Crystal & Space group & System & Theory & Remark & Result \\
\hline
a-Nb$_{0.56}$Ta$_{0.24}$Zr$_{0.2}$O$_x$ & - & - & ML-r²SCAN with HSE06's shift & a learned potential made the glass; this method failed a lab check & predicted Tauc gap 4.28 eV \\
cubic Mo$_3$Ge (111)/cubic CdF$_2$ (111) interface & - & - & ML-r²SCAN+rVV10 with HSE06 band edges & this method failed a lab check & electron barrier 0.26 eV \\
Rb2Sc2P2O & P1 & - & ML-HSE06 hybrid DFT & - & predicted band gap 1.84 eV \\
BaZn$_2$As$_2$O$_8$ & P2$_1$/c, No. 14 & oxygen-site tin (Sn$_{O}$) & ML-r²SCAN with HSE06 band edges & further charges may be stable & transition level above valence band (0/-1) 4.03 eV \\